Surrogate-model predictions

[ML-estimated r²SCAN+rVV10] R-3m PtTe(0001) on P-31c Ti6O(0001): work of separation = 2.5 J/m²
[ML-estimated r²SCAN+rVV10] Fm-3m NaH(100) on I-42m Cu2ZnGeS4(001): work of separation = 0.7 J/m²
[ML-estimated r²SCAN+rVV10] trigonal Pd3P2S8(0001) on top of rhombohedral RbHoO2(0001): work of separation = 0.5 J/m²
[ML-estimated r²SCAN+rVV10] rhombohedral TlErS2(0001) on top of hexagonal ZnS(0001)A [4H polytype]: work of separation = 0.4 J/m²
[ML-estimated r²SCAN+rVV10] tetragonal BaHI(001) on top of cubic RbCl(100): work of separation = 0.2 J/m²
[ML-estimated r²SCAN+rVV10] perovskite Ti3AlN(100) on top of hexagonal Be(0001): work of separation = 2.9 J/m²
[ML-estimated r²SCAN+rVV10] rhombohedral PtTe(0001) on top of orthorhombic YF3(101) (remark: this method failed a lab check: work of separation): work of separation = 0.3 J/m²
[ML-estimated r²SCAN+rVV10] cubic YZn(100) on top of CrB-type TaB(010): work of separation = 4 J/m²